{"compound": "orthorhombic In2Sc10Y3S13", "space_group": "Pmma, orthorhombic", "method": "ML-r2SCAN", "electron-phonon resistivity at 300 K [micro-ohm cm]": 68}
{"compound": "tetragonal Cu2USi2", "space_group": "P-42_1m, tetragonal", "method": "ML-PBEsol", "electron-phonon resistivity at 300 K [micro-ohm cm]": 71}
{"compound": "orthorhombic Ca6YbGe10Ir2", "space_group": "Cmcm, orthorhombic", "method": "ML-r2SCAN", "electron-phonon resistivity at 300 K [micro-ohm cm]": 83}
{"compound": "tetragonal TiSi3", "space_group": "I4/mmm, tetragonal", "method": "ML-PBEsol", "electron-phonon resistivity at 300 K [micro-ohm cm]": 14.2}